These calculated values have been blurred a little, so none is exact

approximate hybrid DFT (HSE06) predicts that Si on B's site next to Si on B's site in BN in F-43m has a complex binding energy for Si(B)^{0} + Si(B)^{+} ⇌ (Si(B)-Si(B))^{+} (positive means attraction) of 0.89 eV. approximate DFT (r2SCAN) predicts that interstitial Cr (Cr(i)) diffusion in ordered ferroelectric Hf0.5Zr0.5O2 in Pc (charge state +3, unpaired electrons: 3) has a [1 0 0] migration barrier of 2.93 eV. approximate hybrid DFT (HSE06) gives S migration by the interstitial mechanism in ZrO2 in P21/c (monoclinic, charge +2) a barrier to migration along the (1 0 0) plane of 2.6 eV. approximate hybrid DFT (HSE06) gives Al on Si's site next to interstitial Ni in diamond cubic Si in Fd-3m a complex binding energy for Fermi level at the valence band maximum (positive means attraction) of 0.45 eV. approximate hybrid DFT (HSE06) gives an oxygen divacancy (VO–VO) in quartz (SiO2) in P3221 (remark: v_O–v_O(+4) may not be converged) a complex binding energy for Fermi level at the valence band maximum (positive means attraction) of 0.52 eV. approximate hybrid DFT (HSE06) predicts that a defect pair of B incorporated on the C sublattice and P incorporated on the C sublattice (BC–PC) in 4H-SiC in P63mc has a complex binding energy for neutral pair from neutral constituents (positive means attraction) of 3.22 eV. approximate hybrid DFT (HSE06) predicts that a defect pair of Mg incorporated on the Ga sublattice and Si incorporated on the Ga sublattice (MgGa–SiGa) in monoclinic Ga2O3 has a (+/0) CTL above the VBM of 0.39 eV. approximate hybrid DFT (HSE06) gives Mn migration by the interstitial mechanism in Al2O3 in R-3c (corundum, charge +1) (remark: At the highest saddle the closed shell isn't the lowest electronic state; If the spin changes on the way, to 4 unpaired electrons, the barrier in r2SCAN could be as low as 2.69 eV; If the spin changes on the way, to 4 unpaired electrons, the barrier in HSE06 could be as low as 2.47 eV; If the spin changes on the way, to 2 unpaired electrons, the barrier in r2SCAN in the smaller cell could be as low as 3.43 eV) a barrier to migration along the (0 0 1) plane of 4.45 eV. approximate hybrid DFT (HSE06) predicts that a defect pair of Hf incorporated on the La sublattice and Hf incorporated on the La sublattice (HfLa–HfLa) in A-type La2O3 has a (2+/0) CTL below the CBM of 0.95 eV. approximate DFT (r2SCAN) predicts that Mg migration by the vacancy mechanism in Al in Fm-3m (fcc, on Al's site, paired with a vacancy of Al) has a three-dimensional migration energy of 0.92 eV. approximate hybrid DFT (HSE06) gives a defect pair of Sn incorporated on the Hf sublattice and Cu at an interstitial site (Sn(Hf)–Cu(i)) in monoclinic HfO2 in P21/c a complex binding energy for neutral pair from neutral constituents (positive means attraction) of 0.35 eV. approximate hybrid DFT (HSE06) gives Si on Ge's site next to a vacancy of Ge in rutile GeO2 in P42/mnm (remark: the host may rearrange around Si_Ge–v_Ge(0); Si_Ge–v_Ge can rearrange into a lower defect; v_Ge(0) can rearrange into a lower defect; the host may rearrange around v_Ge(0); v_Ge can rearrange into a lower defect) a complex binding energy for neutral pair from neutral constituents (positive means attraction) of 0.08 eV.